# Machine-learning estimates for possibly hypothetical materials (not simulated directly)

Formula	Space group	System	Method	Result
Mo3As2N2	P63/mmc	(0001) surface	an ML model of the study of adsorption in HSE06 (starting from r2SCAN's structures)	ΔE_ads(CO) at the HSE06 level -0.17 eV
Zn₁₅Ge₅S₁₂O₈	P-43m	(100) face	ML-BEEF-vdW, on RPBE's structures	BEEF-vdW adsorption energy of CO -0.36 eV
Cu₅RuSc₆	P1	(1-10) face	an ML model of the study of adsorption in HSE06+D4 (starting from r2SCAN's structures)	ΔE_O* (HSE06+D4) -3.08 eV
Sm₂S₃	Pnma	(100) face	an ML model of the study of adsorption in HSE06+D4 (starting from r2SCAN's structures)	adsorption energy E_ads of CO calculated using HSE06 with the D4 dispersion correction -0.46 eV
Zn₃Mg₂Dy	Cmmm	(131) face	ML-RPBE	RPBE adsorption energy of OH -1.63 eV
Al₂FeMn	I4/mmm	(100) face	ML-RPBE	RPBE adsorption energy of CO -1.35 eV
Ga₂CoN₃	P-4m2	(210) face	an ML model of the study of adsorption in HSE06+D4 (starting from r2SCAN's structures)	ΔE_O* (HSE06+D4) 1.28 eV
Fe3Rh	Pm-3m	(111) surface	ML-r2SCAN	NH₂ adsorption energy (r2SCAN) -0.71 eV